Estimates for ideal, clean interfaces

At the ML-r²SCAN+rVV10 level, a V₃Ge (100)/TaSb₂ (101̄) stack shows a work of separation per unit area of 2.26 J/m^2. According to ML-r²SCAN+rVV10, a KHoS₂ (0001)/Rb₂Se₃ (110) stack has a work of separation per unit area of 0.5 J/m^2.